## AuZn(111) (Pm3̄m) contact to Si₂CN₄(100) (Aea2)
ML-r2SCAN+rVV10 with HSE06 band edges results
remark: this method failed a lab check
n-type SBH: 3.40 eV

## NbIr(101) (P4/mmm) contact to SiC(110) (F4̄3m)
ML-r2SCAN+rVV10 with HSE06 band edges results
remark: this method failed a lab check
n-type SBH: 0.66 eV

## P63/mmc Sr(0001) on P63mc BeO(10-10)
ML-r2SCAN+rVV10 with HSE06 band edges results
remark: this method failed a lab check
n-type SBH: 3.91 eV

## C2/m TaAs2(100) on P-4m2 AlGaAs2(100) [zincblende (110)]
ML-r2SCAN+rVV10 with HSE06 band edges results
remark: this method failed a lab check
n-type SBH: 0.89 eV

## PrH₂(111) (Fm3̄m) contact to Ge₃N₄(101̄0) (P31c)
ML-r2SCAN+rVV10 with HSE06 band edges results
remark: this method failed a lab check; 4f levels left out
n-type SBH: 1.44 eV

## Y₂C(0001) (R3̄m) contact to B₆O(011̄2) (R3̄m)
ML-r2SCAN+rVV10 with HSE06 band edges results
remark: this method failed a lab check
n-type SBH: 0.95 eV

## Pmn21 WTe2(001) on Fm-3m Li3Sb(110), fit 2
ML-r2SCAN+rVV10 with HSE06 band edges results
remark: this method failed a lab check
n-type SBH: 0.93 eV

## La₂BiO₂(101) (I4/mmm) contact to ZrOS(110) (P2₁3)
ML-r2SCAN+rVV10 with HSE06 band edges results
remark: this method failed a lab check
n-type SBH: 0.68 eV

## P42/mnm IrO2(110) on R3m Sb2TeSe2(0001)
ML-r2SCAN+rVV10 with HSE06 band edges results
remark: this method failed a lab check
n-type SBH: 0.13 eV

## P42/mnm TaO2(100) on Pmn21 Cu2CdSiSe4(110)
ML-r2SCAN+rVV10 with HSE06 band edges results
remark: this method failed a lab check
n-type SBH: 0.42 eV

## TiO(001) (C2/m) contact to BAs(110) (F4̄3m)
ML-r2SCAN+rVV10 with HSE06 band edges results
remark: this method failed a lab check
n-type SBH: 1.38 eV

## P63/mmc Mo2GaC(10-10) on Ia-3 Pr2O3(110)
ML-r2SCAN+rVV10 with HSE06 band edges results
remark: this method failed a lab check; 4f levels left out
n-type SBH: 1.60 eV

## CuAl(101̄) (C2/m) contact to InSe(0001) (P6̄m2)
ML-r2SCAN+rVV10 with HSE06 band edges results
remark: this method failed a lab check
n-type SBH: -0.19 eV

## Pm-3m ScAl3(110) on Fmmm Cs2P3(001)
ML-r2SCAN+rVV10 with HSE06 band edges results
remark: this method failed a lab check
n-type SBH: 1.22 eV

## Y₃Ge₄(001) (Cmcm) contact to BaTiO₃(100) (P4mm)
ML-r2SCAN+rVV10 with HSE06 band edges results
remark: this method failed a lab check
n-type SBH: 0.09 eV

## I4/mmm MoSi2(001) on Fm-3m CaO(100)
ML-r2SCAN+rVV10 with HSE06 band edges results
remark: this method failed a lab check
n-type SBH: 2.13 eV

## Al(100) (Fm3̄m) contact to Ar(100) (Fm3̄m)
ML-r2SCAN+rVV10 with HSE06 band edges results
remark: this method failed a lab check
n-type SBH: 3.70 eV

## Cu(110) (Fm3̄m) contact to Sr₃Ti₂O₇(001) (I4/mmm)
ML-r2SCAN+rVV10 with HSE06 band edges results
remark: this method failed a lab check
n-type SBH: 0.43 eV

## Ho(0001) (P6₃/mmc) contact to CuAlS₂(101) (I4̄2d)
ML-r2SCAN+rVV10 with HSE06 band edges results
remark: this method failed a lab check; 4f levels left out
n-type SBH: 1.14 eV

## Mo(100) (Im3̄m) contact to CaCN₂(011̄2) (R3̄m)
ML-r2SCAN+rVV10 with HSE06 band edges results
remark: this method failed a lab check
n-type SBH: 1.73 eV

## P-6m2 MoC(11-20) on Pnma BiCuS2(001)
ML-r2SCAN+rVV10 with HSE06 band edges results
remark: this method failed a lab check
n-type SBH: 0.17 eV

## Au(111) (Fm3̄m) contact to CaIn₂P₂(0001) (P6₃/mmc)
ML-r2SCAN+rVV10 with HSE06 band edges results
remark: this method failed a lab check
n-type SBH: 1.18 eV

## NbAu₂(112̄0) (P6/mmm) contact to SrZrO₃(100) (Pm3̄m)
ML-r2SCAN+rVV10 with HSE06 band edges results
remark: this method failed a lab check
n-type SBH: 1.58 eV

## FeRh(100) (Pm3̄m) contact to Ca₃Ti₂O₇(100) (Cmc2₁)
ML-r2SCAN+rVV10 with HSE06 band edges results
remark: this method failed a lab check
n-type SBH: 0.48 eV